Approximate values: calculated results with some random noise added.

Applied to the $\mathrm{Ga_{Hf}}$–$\mathrm{Y_{Zr}}$ pair in hafnium zirconate (HfZrO$_{4}$) (Pc, chemically ordered alloy) (remark: Ga_Hf–Y_Zr(-4) can rearrange into a lower defect; some electrons of Ga_Hf–Y_Zr(-4) may be the host's own; the host may rearrange around Ga_Hf–Y_Zr(-4); some electrons of Ga_Hf(-3) may be the host's own; the host may rearrange around Ga_Hf(-3)), approximate HSE06 gives the complex binding energy (positive if bound) for n-type limit, E$_{F}$ = E$_{c}$ as about -0.1 eV.
Note that the approximate PBE0 complex binding energy (positive if bound) for $\mathrm{Ga_{Al}}$ (q = 0) + $\mathrm{Hf_{Al}}$ (q = -1) ⇌ ($\mathrm{Ga_{Al}}$–$\mathrm{Hf_{Al}}$) (q = -1) for Ga on Al's site next to Hf on Al's site in wurtzite AlN (P63mc) is about 0.94 eV.
Modelling the $\mathrm{S_{C}}$–$\mathrm{S_{C}}$ pair in 4H-carborundum (P6$_{3}$mc) with approximate HSE06, one finds that the complex binding energy (positive if bound) for $\mathrm{S_{C}}$ (q = 0) + $\mathrm{S_{C}}$ (q = 0) ⇌ ($\mathrm{S_{C}}$–$\mathrm{S_{C}}$) (q = 0) is about 0.5 eV.
Using approximate PBE0, we find that the complex binding energy (positive if bound) for $\mathrm{Li_{Ga}}$ (q = -1) + $\mathrm{Zn_{Ga}}$ (q = -1) ⇌ ($\mathrm{Li_{Ga}}$–$\mathrm{Zn_{Ga}}$) (q = -2) for the $\mathrm{Li_{Ga}}$–$\mathrm{Zn_{Ga}}$ pair in β-gallium sesquioxide is -0.1 eV.
The approximate HSE06 number for the complex binding energy (positive if bound) for p-type limit, E$_{F}$ = E$_{v}$ of C on Si's site next to interstitial O in beta-Si3N4 (P63/m) (remark: C_Si–O_i(+2) can rearrange into a lower defect; C_Si–O_i can rearrange into a lower defect; the host may rearrange around C_Si–O_i(+2)) is about 1.25 eV.
If you need the complex binding energy (positive if bound) for Fermi level at the host's own trapped electron's level for the $\mathrm{F_{O}}$–$\mathrm{Vac_{O}}$ pair in zircon-type ZrSiO$_{4}$ (remark: the host may rearrange around F_O(-1)), approximate HSE06 gives 0.3 eV.
